Estimated by a model fitted to DFT

At the estimated HSE06 level, a single In atom replacing Ga as a nearest neighbour of a single C atom replacing Ga in β-Ga2O3 in C2/m (remark: shallow levels aren't counted) shows a charge transition level (+2/+1) below the conduction band minimum of 3.75 eV. At the ML-estimated HSE06 level, a complex of Fe substituting for C and Sc in place of one C atom in 4H-SiC in P63mc (remark: shallow levels aren't counted) shows a +3/+2 level below the conduction band minimum of 2.88 eV. At the ML-HSE06 level, a fluorine atom at an interstitial site beside a zirconium vacancy in monoclinic ZrO2 in P21/c (remark: shallow levels aren't counted) shows a -3/-5 thermodynamic level below the CBM of 2.5 eV. According to ML-predicted HSE06, a complex of a single Ag atom replacing Al and an empty Al lattice site at nearest-neighbour separation in sapphire (Al2O3) (remark: shallow levels aren't counted) has a -4/-5 thermodynamic level below the CBM of 4.71 eV. At the ML-predicted HSE06 level, the nearest-neighbour pair of Y occupying one Ga site and the Si_O substitutional defect in InGaZnO4 in P2/m (an ordered alloy) (remark: shallow levels aren't counted) shows a -1/-2 thermodynamic level below the CBM of 0.16 eV. According to ML-HSE06, a pair made of the vanadium interstitial and the nickel interstitial in wurtzite GaN in P6_3mc (remark: shallow levels aren't counted) has a transition level ε(2+/3+) measured down from the CBM of 2.03 eV. According to estimated HSE06, the As_Ge-Cr_i complex in diamond-cubic Ge in Fd-3m (remark: shallow levels aren't counted) has a charge transition level (+1/0) below the conduction band minimum of 0.03 eV.